ML-DFT-r2SCAN predicts that KPtGaO4 [Imma, No. 74] has a glass limit of κ_lat of 1.05 W/mK. ML-r2SCAN+rVV10 gives Hf2PdGa2 [P-62m] (remark: probably metallic, and in good metals electrons carry most of the heat) a glass limit of κ_lat of 0.796 W/mK. ML-r2SCAN+rVV10 gives C6H13N3O2S [P-1, No. 2] a glass limit of κ_lat of 1.11 W/mK. ML-DFT-r2SCAN gives YPt5Sb [P4/mmm] (remark: probably metallic, and in good metals electrons carry most of the heat) a glass limit of κ_lat of 0.649 W/mK.